Estimates, from a fitted model

# ML-estimated band gap [electronvolts]
CuGdCsTe$_3$ is 1.11
Cu$_{0.675}$Ga$_{0.62}$Ge$_{0.365}$S$_{1.65}$Au$_{0.35}$ is 1.96
Ti$_4$Ba$_2$O$_9$F$_2$ (C2/m) is 3.20
YbTe0.8S0.2 is 1.46
Tl$_4$Si$_5$S$_{12}$ is 2.96
RbS$_2$V is 1.09
Mo$_2$Tl$_4$Ta$_2$S$_{15}$ is 1.51
AgIn$_2$Ge$_{0.92}$Si$_{0.08}$Se$_2$ is 0.97
Bi$_{0.7}$Y$_{0.3}$AsO$_4$ is 3.61
Ni$_{0.3}$Co$_{1.7}$RuO$_4$ is 1.05
AlI$_3$O$_9$ is 4.26
Mn$_4$As$_2$Cl$_3$ is 2.19
Sm$_8$As$_2$S$_{15}$ is 2.23
Y1.94Eu0.06Si2O7 is 6.78
AgAl$_3$K$_2$Se$_6$ is 2.76
Pb0.4Sn0.6Cl2 is 3.71
Rb$_2$NiSn$_{2.7}$Pt$_{0.3}$O$_8$ is 2.46
RbRuSe2 is 0.58
DyPdSb is 0.20
Ba$_2$MgMn$_{0.04}$B$_{5.96}$O$_{12}$ is 5.71
IrEu$_3$O$_7$ is 1.13
Sn0.11Ge0.89S (Pnma) is 1.50
AgNaTe is 1.21
Sc$_{0.75}$Y$_{0.25}$TaO$_4$ is 4.87
AgCaHoS3 is 2.71
LaCrIr2O7 is 0.28
Ge$_2$Sb$_{1.3}$As$_{0.7}$Te$_4$Se is 0.61
AlKCdF6 is 7.97
TiNa$_4$S$_4$ is 2.70
Ag$_{0.3}$Li$_{0.7}$InTe$_2$ is 1.25
AgDyBr$_4$O$_{12}$ is 3.33
Nb$_2$ScNO$_5$ is 2.52